Surrogate-model predictions

Compound, Space group, Case, Theory, Remark, Result
β-Si3N4, -, K_i interstitial beside strontium in place of one silicon atom, ML-estimated HSE06, -, binding energy with pair and constituents neutral 5.23 eV
tungstenite (WS2), P63/mmc, complex of magnesium in place of one tungsten atom and a Re_W substitution, surrogate HSE06, -, fixed-charge binding energy (q = 0) 0.77 eV
polar orthorhombic HfO2, Pca21, nearest-neighbor pair of Te on the O site and a Si atom occupying a Hf site, estimated HSE06, -, binding energy (positive if they attract) (Fermi level at mid-gap) 1.98 eV
bixbyite In2O3, Ia-3, N_O-Mn_i complex, estimated HSE06, -, energy gain upon N_O(-1) + Mn_i(+2) → N_O–Mn_i(+1) 1.53 eV
4H-SiC, P63mc, As on Si's site next to interstitial Cu, ML-estimated HSE06, -, binding energy (positive if they attract) (As_Si(+1) + Cu_i(0) → As_Si–Cu_i(+1)) 0.18 eV
β-Ga2O3, -, complex of substitutional Be on the Ga sublattice and a Na_i interstitial, ML-HSE06, shallow levels aren't counted, transition level above valence band (+1/0) 0.61 eV
argutite (germanium oxide), -, interstitial Fe atom neighboring an interstitial vanadium atom, ML-HSE06 hybrid DFT, -, pair binding energy (energy released on pairing) for neutral pair from neutral constituents 1.19 eV
ZnS, -, "Al_i carrying total charge +3, zinc-blende", estimated r2SCAN, -, migration barrier 1.63 eV
bixbyite Sc2O3, -, Cd_Sc with a neighbouring V_Sc in charge state -4, estimated HSE06, -, diffusion barrier 2.35 eV
zinc-blende GaP, -, vacant Ga site next to the Na-on-Ga substitution, ML-estimated HSE06, -, energy released by the reaction Na_Ga(-2) + v_Ga(0) → Na_Ga–v_Ga(-2) 0.89 eV
2H-MoS2, P63/mmc, nearest-neighbour configuration of the Cr_i defect and a single Al atom replacing Mo, ML-HSE06, -, binding energy (positive if they attract) (Al_Mo(-2) + Cr_i(+2) → Al_Mo–Cr_i(0)) 2.2 eV
hexagonal La2O3, -, Ta(i)^+2, ML-predicted r2SCAN, -, migration energy 1.72 eV
ZrO2, P42/nmc, "interstitially diffusing Fe in charge state +3, tetragonal", ML-estimated HSE06, -, migration energy 1.92 eV
bulk hexagonal BN, -, single Cr interstitial with one Sc atom in place of a host B atom as its nearest neighbour, ML-estimated HSE06, -, binding energy for all-neutral constituents 1.7 eV
silicon, -, Cr_i-Li_i complex, ML-predicted HSE06, -, fixed-charge binding energy (q = +2) -0.17 eV
rutile SnO2, P42/mnm, lithium interstitial beside a vacant tin site, surrogate HSE06, -, Fermi-level-dependent binding energy at mid-gap 1.39 eV